Approximate values from a learned model for known or invented materials (not first-principles results).

## Ca3Zn2O5 [Immm]
ML-PBEsol+U results
static dielectric constant: 21.5

## a-SiO2/(V,Sc)Ox/a-HfO2 (V:Sc = 75:25 in the interlayer)
ML-r²SCAN results
remark: a learned potential made the glass; this method failed a lab check; the HfO2 is largely crystalline
threshold shift: -0.181 V